Estimated by a model fitted to DFT

{"formula": "Pm-3m FeRh(100) on P63/mmc Ti3AlC2(0001)", "xc": "surrogate r2SCAN+rVV10", "work of separation [J/m²]": 4}